Calculated results with some random noise added

approximate HSE06 run on diamond cubic Si (Fd-3m), Ge_Si-Se_Si complex finished: charge-neutral pair binding energy = -0.02 eV
approximate HSE06 run on polar orthorhombic HfO2 (Pca21), one N atom in place of a host O atom and F substituting for O on neighbouring sites finished: binding energy (positive if they attract) (F_O(+1) + N_O(+3) → F_O–N_O(+4)) = -0.33 eV
approximate HSE06 run on β-Si3N4, Ge_Si-V_Si pair (remark: Ge_Si–v_Si can rearrange into a lower defect; v_Si can rearrange into a lower defect) finished: binding energy for all-neutral constituents = 0.85 eV
approximate HSE06 run on bulk 2H-WS2, nearest-neighbor pair of a H interstitial and C on the S site finished: energy gain upon C_S(-1) + H_i(0) → C_S–H_i(-1) = 4.17 eV